Surrogate-model predictions

estimated HSE06 run on Sc2O3 (Ia-3), Fe migration by the interstitial mechanism, bixbyite, charge 0 finished: migration barrier = 0.93 eV
ML-predicted HSE06 run on monoclinic HfO2 (P21/c, No. 14), Y-on-Hf substitution complexed with the Cr interstitial (Y_Hf–Cr_i) (remark: shallow levels aren't counted) finished: (−2/−3) defect level above the top of the valence band = 5.67 eV
ML-HSE06 run on cubic In2O3, Be-on-In substitution complexed with an In-site vacancy (Be_In–V_In) (remark: shallow levels aren't counted) finished: (0/−1) defect level above the top of the valence band = 1.72 eV
estimated HSE06 run on diamond-cubic Ge, interstitial Ni diffusion, singly positive finished: migration barrier = 0.15 eV